ML estimates for real and hypothetical materials (not first-principles results)

We ran ML-DFT (r2SCAN) on GdCuFe [Imma, no. 74] and found that its incompressibility is 91 GPa.
When the single-layer HfS2/Ti(10-11) interface is calculated with ML-r2SCAN+rVV10 with HSE06 band edges (remark: this method failed a lab check), the n-SBH is 0.54 eV.
When the single-layer Bi2Se3/Au(111) interface is calculated with ML-r2SCAN+rVV10, the ideal work of separation (unrelaxed) is 0.64 J/m^2.
When CsMo6AsSe17 [Cmcm, no. 63] is calculated with ML-DFT (r2SCAN), the static εr is 10.9.
We ran ML-r2SCAN+rVV10 on the single-layer GaSe/TiC(100) interface and found that its ideal work of separation (unrelaxed) is 0.40 J/m^2.
We ran ML-DFT (r2SCAN) on neutral v_Co in MnCoCuSb [F-43m, no. 216] (Co-rich) and found that its formation energy is -0.42 eV.
We ran ML-hybrid DFT (HSE06) on Al_i in InAlP2 [R3m, no. 160] (remark: further charges may be stable) and found that its (1+/0) donor level above the valence band is 2.08 eV.
When a Pd8Cu7Sn3(100) slab [Cmmm, no. 65] is calculated with ML-r2SCAN+rVV10, the work function Φ is 4.71 eV.
When amorphous Nb77Si12Ge11 oxide is calculated with ML-DFT (r2SCAN) (remark: a learned potential made the glass), the static relative permittivity is 17.0.
We ran ML-DFT (r2SCAN) on a (100) slab of zirconium(III) nitride (ZrN) [Fm-3m, no. 225] and found that its work function Φ is 2.08 eV.
When O-terminated diamond(001) with a HfGa2 overlayer is calculated with ML-DFT (r2SCAN), the interfacial energy per unit area (γ_int) is -3.97 J/m^2.
When vacancy-mediated Dy self-diffusion in half-Heusler DyNiSb (path: the easiest) is calculated with ML-r2SCAN on a learned potential's paths, the migration energy barrier is 2.37 eV.
When amorphous Ga32Te32Sb20Se16 is calculated with ML-r2SCAN+rVV10 (remark: a learned potential made the glass), the energy of formation from the elements is -0.27 eV per atom.
We ran ML-DFT (r2SCAN) on a dilute Ni dopant in zirconium (Zr) [P6/mmm, no. 191] and found that its enthalpy of solution from the pure element is 0.52 eV.
We ran ML-DFT (r2SCAN) on amorphous Fe76B20Al4 (remark: a learned potential made the glass; the modulus is about 15% above a fully relaxed glass's) and found that its Young's modulus is 173 GPa.
When vacancy-mediated La self-diffusion in La2Ag3GaB4 [P-4m2, no. 115] (path: the easiest) is calculated with ML-r2SCAN on a learned potential's paths, the migration energy barrier is 2.54 eV.
We ran ML-DFT (r2SCAN) on Ni3Pt deposited on a-Al2O3 (remark: a learned potential made the glass) and found that its work of separation W_sep without relaxation is 1.54 J/m^2.
We ran ML-DFT (r2SCAN) on a Sc4IrIn3(001) slab [P4/mmm, no. 123] and found that its surface energy σ is 1.33 J/m^2.
When Ba12Pt5At [I4mm, no. 107] is calculated with ML-r2SCAN+rVV10, the ħω_p is 1.59 eV.
We ran ML-r2SCAN with HSE06 band edges on v_Zn in zinc diphosphide (ZnP2) [Pna21, no. 33] (remark: further charges may be stable) and found that its (0/1-) acceptor level above the valence band is 0.45 eV.
When BePt deposited on a-HfO2 is calculated with ML-DFT (r2SCAN) (remark: a learned potential made the glass), the work of separation W_sep without relaxation is 2.73 J/m^2.
When amorphous Cu96Si4 oxynitride with 23% N is calculated with ML-r2SCAN+rVV10 (remark: a learned potential made the glass), the mass density (ρ) is 5.33 g/cm³.
When MgMn2Si4O12 [C2, no. 5] is calculated with ML-r2SCAN+U and HSE06, the static εr is 7.7.
When LiGa2Al [P4/mmm, no. 123] is calculated with ML-DFT (r2SCAN), the shear modulus μ is 30.3 GPa.